Machine-learning estimates, not calculations

Crystal & Symmetry & System & Theory & Remark & Result \\
\hline
HfZrO4 & Pc & nearest-neighbor pair of a Cr atom at an interstitial site and a Mg_Zr substitution, an ordered alloy & estimated HSE06 & shallow levels aren't counted & depth of the +1/0 level below the CBM 2.85 eV \\
monoclinic HfO2 & - & complex of Si substituting for Hf and a Fe interstitial & ML-predicted HSE06 & shallow levels aren't counted & +3/+2 thermodynamic level below the CBM 3.84 eV \\
wurtzite AlN & - & As_N-Ni_i complex & estimated HSE06 & shallow levels aren't counted & energy of the +4/+3 transition below the conduction band bottom 5.54 eV \\